Values estimated by a neural network for real and hypothetical materials (not simulated directly):

ML-r²SCAN+U run on MnPtTiO6 (R-3m) (remark: without LO-TO splitting) finished: highest optical phonon frequency at Γ = 745 cm-1
ML-r²SCAN+rVV10 run on AuNiS2 (#194) (remark: without LO-TO splitting) finished: highest optical phonon frequency at Γ = 433 cm-1
ML-r²SCAN+U run on RuSrF5 (#15) (remark: without LO-TO splitting) finished: highest optical phonon frequency at Γ = 591 cm-1
ML-r²SCAN+rVV10 run on Sr3S4I2 (#15) (remark: without LO-TO splitting) finished: highest optical phonon frequency at Γ = 477 cm-1
ML-r2SCAN meta-GGA run on HfAg4Te4 (#121) (remark: without LO-TO splitting) finished: highest optical phonon frequency at Γ = 187 cm-1
ML-r²SCAN+U run on AlTlMnF6 (#149) (remark: without LO-TO splitting) finished: highest optical phonon frequency at Γ = 577 cm-1
ML-r2SCAN meta-GGA run on IrMnO3 (#11) (remark: without LO-TO splitting) finished: highest optical phonon frequency at Γ = 672 cm-1
ML-HSE06+D3 run on AlAuGe2P4 (#121) (remark: without LO-TO splitting) finished: highest optical phonon frequency at Γ = 455 cm-1
ML-HSE06 hybrid DFT run on Dy2Ge2BrClO6 (#12) (remark: without LO-TO splitting) finished: highest optical phonon frequency at Γ = 900 cm-1
ML-r2SCAN meta-GGA run on CuInMo2O8 (C2/c) (remark: without LO-TO splitting) finished: highest optical phonon frequency at Γ = 827 cm-1
ML-HSE06 hybrid DFT run on AlInS3 (#12) (remark: without LO-TO splitting) finished: highest optical phonon frequency at Γ = 484 cm-1
ML-r2SCAN meta-GGA run on Ca6Zr7TcB14O42 (#1) (remark: without LO-TO splitting) finished: highest optical phonon frequency at Γ = 1398 cm-1
ML-r²SCAN+rVV10 run on Ca2SrTe3 (Immm) (remark: without LO-TO splitting) finished: highest optical phonon frequency at Γ = 181 cm-1
ML-r²SCAN+rVV10 run on Pd3Cs2O4 (#69) (remark: without LO-TO splitting) finished: highest optical phonon frequency at Γ = 566 cm-1
ML-r2SCAN meta-GGA run on V3PC (P42/mbc) (remark: without LO-TO splitting) finished: highest optical phonon frequency at Γ = 731 cm-1
ML-r2SCAN meta-GGA run on IrMnHfSi (#216) (remark: without LO-TO splitting) finished: highest optical phonon frequency at Γ = 281 cm-1